Estimates, from a fitted model

For each compound: ML-estimated band gap E_g [eV]; ML-estimated formation enthalpy [eV/atom]; ML-estimated atomic volume [Å³/atom]; ML-estimated total thermal conductivity [W/(m K)]; ML-estimated melting point [kelvin]
LiCr0.06Mn1.94O4: 1.2, -2.1, 10.09, 3.75, 1542
Co0.95Ba0.05F2: 5.2, -2.4, 11.96, 3.61, 1296
Cu3PSe3Te: 1.1, -0.18, 21.7, 1.72, 920
Na2CeN2: 1.8, -0.9, 15.65, 6.3, 1417
KN(HO2)2: 4.4, -0.9, 12.07, 1.24, 508
Cd0.25Hg0.75Te: 0.13, -0.23, 33.7, 1.07, 952
Na2ZnGeS4: 3.2, -1.0, 21.9, 1.60, 1092
Mg0.3As2Pb7.7O13: 3.0, -1.3, 17.25, 1.12, 1090
BaSbO(PO4): 4.2, -2.6, 16.14, 1.83, 1261
Ti0.5Ge0.5O2: 3.5, -2.6, 10.06, 4.97, 1575
Sr2LiGeBr3N2: 3.4, -1.5, 21.7, 1.15, 1132
Br0.05I0.95: 1.2, -0.04, 43.0, 0.61, 375
K0.88Rb1.12Dy2Ti3O10: 3.4, -3.3, 13.05, 1.68, 1761
Ta1.5Nb0.5Tl3AgSe12: 1.0, -0.47, 27.0, 0.52, 906
P6_3/mmc H1.2Al0.8: 2.6, 0.00, 11.46, 18.9, 587
LaV2BiO8: 2.6, -2.6, 13.95, 1.69, 1465